At the ML-r²SCAN+rVV10 with HSE06 band edges level, an Er_Cd center in CdGaSbSe (#160) (in the growth that favours it most) (remark: further charges may be stable) shows a formation energy with Fermi level in mid gap of 1.49 eV.
According to ML-r²SCAN+rVV10, amorphous Y0.53Si0.47O1.735 (remark: a learned potential made the glass) has a density of 4.02 g/cm³.
According to ML-r²SCAN, amorphous Ta0.41Ge0.3Al0.29O2.06 (remark: a learned potential made the glass) has a static dielectric constant of 10.6.
According to ML-r²SCAN+rVV10, a Fe(110) contact to 1L GaTe has a unrelaxed work of separation of 1.20 J/m².
According to ML-r²SCAN+rVV10, CsGdGeS4 (#25) has a shear modulus of 14.4 GPa.
According to ML-r²SCAN, Mg3La in contact with BP(001) has an interface energy of -0.04 J/m².
According to ML-r²SCAN+rVV10, the CuPd(110)–B-terminated NbB2(0001) interface (remark: this method failed a lab check) has a work of separation of 3.72 J/m².
According to ML-HSE, the CaHf2MgO6 (3 1 -1) surface (#15) (from the bulk band edges) has an ionization energy of 7.88 eV.
At the ML-r²SCAN+rVV10 level, the BiO4V (10-10) surface (#152) shows a surface energy of 0.50 J/m2.
According to ML-r²SCAN, AgGe4Ru6Ta6W2 (#123) has a predicted band gap of 0.00 eV.
According to ML-GGA-PBEsol, GaNSr2 (#62) has a bulk modulus of 42.6 GPa.
According to ML-HSEsol, LiBaInP2 (P21/c) has an energy of formation of -0.89 eV/atom.
According to ML-r²SCAN, La2O12S3 (#62) has an energy of formation of -2.34 eV/atom.
According to ML-GGA-PBEsol, the Al7Ca2Cu (1 1 2) surface (#115) has a work function of 3.98 eV.
At the ML-r²SCAN+rVV10 level, the Al(001)–YB2(10−11) interface (remark: this method failed a lab check) shows a work of separation of 2.38 J/m².
According to ML-HSE, PbNiGaBr7 (Cc) has an electronic permittivity of 3.87.
At the ML-r²SCAN level, Ta and Hf on each other's sites in Hf3Ta (P42/n) (charge: 0) shows an energy to exchange two nearby atoms of 0.51 eV.
According to ML-r²SCAN with HSE06 band edges, a Zn_Tm center in AgSe2Tm (#19) (in the growth that favours it most) (remark: further charges may be stable) has a formation energy with Fermi level in mid gap of 0.14 eV.
At the ML-r²SCAN+rVV10 with HSE06 band edges level, monolayer MoTe2 on Ag(110) (remark: this method failed a lab check) shows an electron barrier of 0.40 eV.
At the ML-r²SCAN level, the InNb2O8Rh (1 1 1) surface (#14) shows a surface energy of 1.27 J/m2.
At the ML-r²SCAN+rVV10 level, Ba2Cl6Zn (#14) shows a mean electron mass of 0.67 m_e.
According to ML-r²SCAN, MoNi4P (#6) has a plasma frequency of 2.55 eV.
At the ML-r²SCAN with HSE06 band edges level, Y on Sr's site in SrB2O4 (Pbcn) (remark: further charges may be stable) shows a transition level above valence band (+1/0) of 5.65 eV.
At the ML-r²SCAN with HSE06 band edges level, Hf2Ga3 in contact with 6H-SiC(0001) (remark: this method failed a lab check) shows an electron barrier of 0.74 eV.